None of the values below was calculated or measured; each is a machine-learned estimate of what the named method would yield. Some random noise has been added.

The surrogate r2SCAN data give the minimum segregation energy (interface minus semiconductor interior, at the most favourable site) for hafnium at an interstitial site at the interface between NbO (relaxed from COD 1010410) and Si(111) (remark: an idealized interface) as -3.5 eV.
Applied to the Nb(110)/La₂O₃(0001) interface with 6.4 carbon atoms per square nanometre (remark: not checked against measurements), surrogate r2SCAN gives the interfacial work of separation as 1.0 J m⁻².
The value we adopt for the surrogate HSE06 interstitial binding energy (relative to the existing neutral cluster and a distant neutral interstitial, positive if bound) of the Sb3V complex in diamond-cubic Ge (Fd-3m, No. 227) after capturing one tungsten atom in an interstitial position is about 1.72 eV.
For a system consisting of iron at an interstitial site sitting between the Mo₃Ga (relaxed from COD 4003990) film and the Si(001) surface (remark: an idealized interface), the surrogate r2SCAN dopant segregation energy is -3.0 eV.
In this work, the relaxed work of adhesion for Co(0001) on PtCoO₂(011̄2) with 5.8 chromium atoms per square nanometre where the two meet (remark: this method has passed no lab check, and failed one on pairs that react) at the surrogate r2SCAN+rVV10 level is 2.5 J m⁻².
Question: For the Ir(001)/IrO₂(101) boundary decorated with carbon at an areal density of 8.8 nm^-2 (remark: not checked against measurements), what is the work of separation after relaxation in surrogate r2SCAN? Answer: 2.3 J m⁻².
The surrogate HSE06 prediction for the binding energy of the complex for neutral defects (positive if bound) of the (Re_Ge + C_Si) complex in zinc-blende Si₀.₅Ge₀.₅ (an ordered alloy) is 0.8 eV.
The pairing energy (positive if bound) for neutral pair from neutral constituents obtained with surrogate HSE06 for a strontium atom occupying a hafnium lattice site complexed with the vanadium interstitial in zircon-type hafnium silicate is 7.3 eV.
For V_Si-Ti_Zr in zircon (ZrSiO4), we find the surrogate HSE06 binding energy (positive if they attract) (between neutral defects) to be 2.4 eV.
